Surrogate-model predictions

compound	functional	remark	work of separation [J/m²]
P6_3/mmc Zr(0001) on Fm-3m PbTe(100)	ML-estimated r2SCAN+rVV10	this method failed a lab check: work of separation	2.3